| compound | symmetry | system | functional | remark | result |
|---|---|---|---|---|---|
| Na14Cd2O9 | P-3 | Au on Na's site, in the growth that favours it most | ML-r2SCAN with HSE06 band edges | further charges may be stable | ΔH$_{f}$ (E$_{F}$ = E$_{VBM}$ + E$_{g}$/2) 0.99 eV |
| orthorhombic LaTi$_{2}$Sn | Cmcm | - | ML-r²SCAN | - | ħω_p 1.71 eV |
| hexagonal Zr | P6$_{3}$/mmc | isolated Sr impurity | ML-r²SCAN | - | solution energy E$_{sol}$ (elemental solute reference) 1.94 eV |
| amorphous Sc0.8Zr0.2O1.6 on monolayer WSe2 | - | - | ML-r2SCAN with hybrid band edges | a learned potential made the glass; this method failed a lab check | electron injection barrier 1.85 eV |
| TaSe$_{3}$(001) (P2$_{1}$/m) grown on Sc$_{2}$C(01-11) (P-3m1) | - | - | ML-r2SCAN+rVV10 | this method failed a lab check | work of interfacial separation 2.28 J m⁻² |
| orthorhombic Na$_{2}$MgPo$_{3}$Ge$_{4}$O$_{16}$ | Pmmm | - | ML-r²SCAN | - | predicted energy gap 3.17 eV |
| orthorhombic Cu$_{6}$RuN$_{5}$ | Cmcm | - | ML-r²SCAN | without LO-TO splitting | highest optical phonon frequency at Γ 869 cm-1 |
| In$_{0.5}$Ga$_{0.5}$As$_{0.9375}$P$_{0.0625}$–Hg$_{0.6875}$Cd$_{0.3125}$S heterointerface (substrate: InP(001)) | - | - | ML-HSE06+SOC | this method failed a lab check | ΔE$_{v}$ (In$_{0.5}$Ga$_{0.5}$As$_{0.9375}$P$_{0.0625}$ relative to Hg$_{0.6875}$Cd$_{0.3125}$S) 0.67 eV |
| Ge8Se7S | P-1 | neutral S vacancy, S-rich | ML-r²SCAN | - | E$_{form}$ 2.55 eV |
| tetragonal LiSc$_{4}$Rh$_{3}$ | I4/mmm | (213) surface plane | ML-r²SCAN | - | WF 3.21 eV |
| single-layer PtTe$_{2}$ on a Ru(11-20) electrode | - | - | ML-r2SCAN+rVV10 | - | unrelaxed interfacial cleavage energy 3.17 J m⁻² |
| triclinic C$_{5}$H$_{5}$N$_{2}$NaO$_{4}$ | P-1 | Na–H antisite pair, charge: 0 | ML-r²SCAN | - | ΔE for site exchange of a nearby atom pair 1.35 eV |